# Learned estimates of DFT results for possibly hypothetical materials (not calculations)

With ML-r2SCAN+rVV10, we obtain for one molybdenum and one tin atom with their lattice sites swapped in monoclinic SnMo₂O₈ (C2/m) (charge: 0) a close anti-site pair energy of 2.7 eV. With ML-DFT (r2SCAN), we obtain for Ba and Po on each other's sites in BaPo(PO4)2 (C2/m) (charge: 0) a close anti-site pair energy of 2.1 eV. With ML-DFT (r2SCAN), we obtain for Sn and C on each other's sites in Y7Sn3C2 (I4/mmm) (charge: 0) a close anti-site pair energy of 4.5 eV. Calculations on one bismuth and one holmium atom with their lattice sites swapped in rhombohedral Na₄Ho₃BiTe₈ (R-3m) (charge: 0) with ML-r2SCAN+rVV10 yield a close anti-site pair energy of 0.0 eV. With ML-DFT (r2SCAN), we obtain for Cl and Sc on each other's sites in ScCl3 (Pm-3m) (charge: 0) a close anti-site pair energy of 6.6 eV. Calculations on C and Y on each other's sites in Y8C3 (R-3m) (charge: 0) with ML-DFT (r2SCAN) yield a close anti-site pair energy of 6.8 eV. Calculations on one strontium and one silver atom with their lattice sites swapped in monoclinic Sr₈AgIn₂ (C2/m) (charge: 0) with ML-DFT (r2SCAN) yield a close anti-site pair energy of 1.1 eV. With ML-DFT (r2SCAN), we obtain for one gallium and one platinum atom with their lattice sites swapped in cubic GaTe₁₂Pd₃Pt (Pm-3m) (charge: 0) a close anti-site pair energy of 0.9 eV.